Sc<sub>2</sub>Cd<sub>2</sub>Te<sub>7</sub> (Amm2) was studied in ML-r2SCAN+rVV10, where its elastic constant (C12) equals 29 GPa.